Surrogate-model predictions

formula; symmetry; system; functional; remark; result
bixbyite In₂O₃; Ia3̄, no. 206; F–Cu complex (Fᵢ–Cuᵢ); estimated hybrid DFT (HSE06); shallow levels aren't counted; transition level ε(1+/0) measured from the VBM 1.79 eV
zincite (ZnO); -; H–Ca complex (Hᵢ–Ca_Zn); surrogate hybrid DFT (HSE06); -; pair binding energy for Fermi energy at mid-gap (positive if bound) 0.23 eV
sapphire (Al₂O₃); -; W–Ti complex (W_Al–Ti_Al); estimated hybrid DFT (HSE06); shallow levels aren't counted; transition level ε(4+/3+) measured from the VBM 1.99 eV
monoclinic ZrO2; P21/c; As on O's site next to interstitial Co; estimated hybrid DFT (HSE06); shallow levels aren't counted; transition level ε(5+/4+) measured from the VBM 1.59 eV
zinc-blende GaP; F4̄3m, no. 216; Zr–Si complex (Zr_Ga–Si_Ga); ML-estimated hybrid DFT (HSE06); -; pair binding energy for neutral pair from neutral constituents (positive if bound) 0.57 eV
α-GaN; -; W–Ca complex (W_Ga–Ca_Ga); surrogate hybrid DFT (HSE06); shallow levels aren't counted; transition level ε(1+/0) measured down from the CBM 0.82 eV
ferroelectric orthorhombic HfO₂; -; Co–La complex (Coᵢ–La_Hf); ML-predicted hybrid DFT (HSE06); -; pair binding energy for neutral pair from neutral constituents (positive if bound) 4.1 eV
wurtzite AlN; P6₃mc, no. 186; vacancy–Te complex (Va_N–Te_N); ML-hybrid DFT (HSE06); -; pair binding energy for Fermi energy at the valence band edge (positive if bound) -1.26 eV